Predictions of a model fitted to DFT for known or invented materials:

Fm-3m NbN(100)/F-43m GaSb(110); ML-r2SCAN+rVV10 with HSE06 band edges (remark: this method failed a lab check); ΦBn: 0.75 eV
Im-3m Ta(110)/Pnma GeS(100), coincidence cell 3; ML-r2SCAN+rVV10 with HSE06 band edges (remark: this method failed a lab check); ΦBn: 0.68 eV
Fm-3m Au(110) on P4/nmm SrTiN2(001); ML-r2SCAN+rVV10 with HSE06 band edges (remark: this method failed a lab check); ΦBn: 0.87 eV
I4/mmm WSi2(001) on F-43m NbFeSb(100); ML-r2SCAN+rVV10 with HSE06 band edges (remark: this method failed a lab check); ΦBn: 0.45 eV
R-3m Pt3Te4(0001) on P42/mnm TiO2(110); ML-r2SCAN+rVV10 with HSE06 band edges (remark: this method failed a lab check); ΦBn: 0.57 eV
R-3m PdCoO2(0001)/P-3m1 AgScSe2(10-10); ML-r2SCAN+rVV10 with HSE06 band edges (remark: this method failed a lab check); ΦBn: 0.79 eV
Pm-3n Nb3Te(100)/F-43m GaN(111)A; ML-r2SCAN+rVV10 with HSE06 band edges (remark: this method failed a lab check); ΦBn: 0.87 eV
Fm-3m Ir(111)/Pnma CaSnO3(001); ML-r2SCAN+rVV10 with HSE06 band edges (remark: this method failed a lab check); ΦBn: 1.04 eV
P4/mmm Ba2Nb5O9(001)/Pnnm PtO2(110); ML-r2SCAN+rVV10 with HSE06 band edges (remark: this method failed a lab check); ΦBn: 1.03 eV
R-3m PtTe(0001)/Cmc21 Si2N2O(100); ML-r2SCAN+rVV10 with HSE06 band edges (remark: this method failed a lab check); ΦBn: 3.44 eV
I-4 Zr3Te(110)/Fm-3m Mg2Ge(110), coincidence cell 2; ML-r2SCAN+rVV10 with HSE06 band edges (remark: this method failed a lab check); ΦBn: 0.10 eV
Fd-3m HfMo2(100)/Immm Rb2PtS2(001); ML-r2SCAN+rVV10 with HSE06 band edges (remark: this method failed a lab check); ΦBn: 0.59 eV